Calculated results with some random noise added

{"formula": "HfZrO4", "sg": "No. 7", "case": "gallium-magnesium pair (Ga_{Hf}–Mg_{Hf}), modeled as an ordered alloy", "xc": "approximate HSE06", "remark": "some electrons of Ga_Hf–Mg_Hf(-5) may be the host's own; Ga_Hf–Mg_Hf(-5) may not be converged; the host may rearrange around Ga_Hf–Mg_Hf(-5)", "transition level ε(−3/−5) measured from the VBM [eV]": 5.71}
{"formula": "monoclinic HfO2", "sg": "No. 14", "case": "barium-tungsten pair (Ba_{Hf}–W_{Hf})", "xc": "approximate HSE06", "remark": "the host may rearrange around Ba_Hf–W_Hf(+2); the host may rearrange around Ba_Hf–W_Hf(+3)", "transition level ε(+3/+2) measured from the VBM [eV]": -0.21}
{"formula": "theta-Al2O3", "case": "hafnium-hydrogen pair (Hf_{Al}–H_{i})", "xc": "approximate HSE06", "transition level ε(−1/−2) measured from the VBM [eV]": 5.66}
{"formula": "m-ZrO2", "case": "strontium-fluorine pair (Sr_{Zr}–F_{i})", "xc": "approximate HSE06", "remark": "Sr_Zr–F_i(0) can rearrange into a lower defect; the host may rearrange around Sr_Zr–F_i(0); Sr_Zr–F_i(-1) can rearrange into a lower defect; the host may rearrange around Sr_Zr–F_i(-1); Sr_Zr–F_i can rearrange into a lower defect", "transition level ε(0/−1) measured from the VBM [eV]": 0.43}